Machine-learning estimates for possibly hypothetical materials:

When La4U4ZnReF33 [P2_1] is calculated with ML-DFT (r2SCAN), the magnetic polarization J is 0.098 T.

We ran ML-DFT (r2SCAN) on SrCa7Mg8Zn3Ir [Cmc2_1] and found that its 450 nm reflectance is 62.6 %.

When Ba4Sr3Ca17Mg2Rh8 [I4/mmm] is calculated with ML-DFT (r2SCAN), the ε2 at 1.25 eV excluding the intraband (Drude) term is 19.8.

When Sc5Au4Re intermetallic [P4/mmm] is calculated with ML-DFT (r2SCAN), the universal anisotropy index A^U is 0.34.

We ran ML-r2SCAN+rVV10 on the Ru(0001)/MgB-terminated MgB2(10−14) interface (remark: this method failed a lab check) and found that its contact angle is 86 °.

When Sr4CeTh3P8 (strontium cerium thorium phosphide) [R-3m] is calculated with ML-r2SCAN+rVV10, the basal-plane hole effective mass is 0.69 m_0.

We ran ML-r2SCAN+SOC on RaCdBr4 [Cmc21] and found that its spin splitting ΔEVB is 1.84 meV.

We ran ML-r2SCAN+U on Mn2SbO6 [P4_2nm] and found that its estimated electronic band gap Eg with SOC included is 0.12 eV.

When the AlP0.25As0.75/Ga0.1875Al0.8125P heterojunction, strained to GaAs (001) is calculated with ML-HSE06+SOC, the estimated band gap Eg of AlAs0.75P0.25 is 1.95 eV.

We ran ML-HSE06+SOC on In0.3125Ga0.6875As0.0625Sb0.9375/AlP0.375Sb0.625 on InP(001) and found that its estimated band gap Eg of AlP0.375Sb0.625 is 1.35 eV.

When Pb2CdTeO6 [P2_1/c] is calculated with ML-hybrid DFT (HSE06), the clamped-ion polarisability is 19.3 Å³ per formula unit.

When Sr2SeBr2 [Pmm2] is calculated with ML-r2SCAN+rVV10, the mean atomic volume is 33.2 A^3/atom.

We ran ML-DFT (r2SCAN) on Sr2Ho2Zn9Ga2Pd9 [P4/mmm] and found that its ε2 at 0.75 eV excluding the intraband (Drude) term is 60.

When HfNb2Sn3O4 [P21/c] is calculated with ML-DFT (r2SCAN), the unscreened free-carrier plasma energy ħω_p is 4.40 eV.

When HfTa2Ga12Pt intermetallic [P-31m] is calculated with ML-DFT (r2SCAN), the figure of merit ρ0λ is 18.2 ×10⁻¹⁶ Ω m².

We ran ML-DFT (r2SCAN) on Hf2Cr3Ni [C2/m] and found that its magnetic transition temperature from mean-field theory (MFT) is 1426 K.

We ran ML-r2SCAN+rVV10 with HSE06 band edges on a tetragonal CdGeAs2(100)/cubic GaAs(110) heterostructure and found that its conduction band offset ΔEc (positive if lower in GaAs) is -0.70 eV.

When Sr2Au7Sn intermetallic [P-4m2] is calculated with ML-DFT (r2SCAN), the 650 nm reflectance is 66.2 %.

When AgFeNi2F8 [C2/m] is calculated with ML-r2SCAN+U, the phonon contribution to the Helmholtz free energy (T = 600 K) is -96 meV/atom.

We ran ML-DFT (r2SCAN) on Ti16Ga7C8Se [C2] and found that its elastic tensor component C44 is 113.0 GPa.

We ran ML-DFT (r2SCAN) on Ag2PbGa2 [C2/m] and found that its ε2 at 3 eV excluding the intraband (Drude) term is 10.8.

When TiRh11 intermetallic [P-3m1] is calculated with ML-DFT (r2SCAN), the elastic tensor component C44 is 158.3 GPa.

We ran ML-DFT (r2SCAN) on HfPd5Al4 intermetallic [P4/mmm] and found that its elastic tensor component C33 is 211 GPa.

When C14H10Ag2N2O9 [C2/c] is calculated with ML-r2SCAN+rVV10 shifted to the HSE06 gap, the refractive-index anisotropy at 589 nm is 0.36.

We ran ML-DFT (r2SCAN) on Y6SiGe2B6Rh15 [P4/mbm] and found that its figure of merit ρλ along the optimal transport axis is 13.6 ×10⁻¹⁶ Ω m².

We ran ML-DFT (r2SCAN) on Ga3Co10NiPd2 intermetallic [P-3m1] and found that its elastic tensor component C13 is 103 GPa.

We ran ML-DFT (r2SCAN) on Ca2Pd4ZnSb3 (calcium palladium zinc antimonide) [P-4m2] and found that its mean atomic volume is 21.4 A^3/atom.

We ran ML-DFT (r2SCAN) on Hf4Co3Ni intermetallic [Pmm2] and found that its elastic tensor component C12 is 138 GPa.

When Y6Nd5Bi intermetallic [Immm] is calculated with ML-DFT (r2SCAN), the rms Fermi velocity ⟨v_F²⟩^(1/2) is 2.17 ×10⁵ m/s.

When Ra7Cr(MoO3)6 [P-1] (at 300 K) is calculated with ML-r2SCAN+U, the heat-capacity-weighted anharmonic linewidth-to-frequency ratio in percent is 1.76.

We ran ML-DFT (r2SCAN) on NaBeBr2H5F4 [Pna2_1] and found that its electron effective mass me* along the c direction is 0.55 m_0.

When La5Mg3Al intermetallic [P6_3/mcm] is calculated with ML-DFT (r2SCAN), the ε2 at 2 eV excluding the intraband (Drude) term is 18.1.